Values estimated by a neural network for materials that may not exist (not calculations):

[ML-r²SCAN] Ag₂BaAl₂ in C2/c, #15: formation energy = -0.24 eV/atom
[ML-r²SCAN+rVV10] film of rhombohedral MgCN₂(011̄2) on cubic Cs₂PtCl₆(110) (remark: this method failed a lab check): work of separation W_sep = 0.19 J/m^2
[ML-r²SCAN] Al with Fe in solid solution (650 K): Gibbs energy of GB segregation = -0.35 eV
[ML-r²SCAN+rVV10] glassy La₀.₅₇Ti₀.₃₆Si₀.₀₇Ox (remark: a learned potential made the glass): Young's modulus E = 89 GPa
[ML-r²SCAN+rVV10] Ni₃HfO in Pm3̄m, #221, (111) surface plane: workfunction = 4.77 eV
[ML-r²SCAN] Er3In2GaTe6 in P63/mmc: G = 20.5 GPa
[ML-r²SCAN with hybrid band edges] single-layer WS₂/amorphous BeTiO₃ interface (remark: a learned potential made the glass; this method failed a lab check): conduction band discontinuity (insulator minus the semiconductor) = 0.66 eV
[ML-r²SCAN+rVV10] Rh₃AgIn₄ in Im3̄m, #229: ħω_p = 5.26 eV
[ML-r²SCAN+rVV10] BaMgSn₂S₄ in R3̄m, #166 (remark: without LO-TO splitting): highest phonon wavenumber at q = 0 (without LO–TO splitting) = 295 cm^-1
[ML-r²SCAN] scheelite-type NaReO₄, absolute temperature 300 K: κ_lat without phonon-isotope scattering = 0.99 W/m·K
[ML-r²SCAN] AgCdAlTe₃ in Cm, #8: electronic part of the relative permittivity (εel) = 7.74
[ML-r²SCAN] Na₃ZnSb in P4/nmm, #129: formation energy = -0.36 eV/atom
[ML-r²SCAN+rVV10] Sr₂HgSnSe₅ in Cmc2₁, #36: effective hole mass = 1.04 m_e
[ML-r²SCAN+U, with HSE06's ε∞] KC₆HO₄Cl₂·2H₂O in P2₁/c, #14: static dielectric constant ε0 = 6.11
[ML-r²SCAN] La₄MgAlCu₁₅Pd in F4̄3m, #216: formation energy = -0.20 eV/atom
[ML-r²SCAN] PbHfGeO₅ in C2/c, #15: static dielectric constant ε0 = 36.9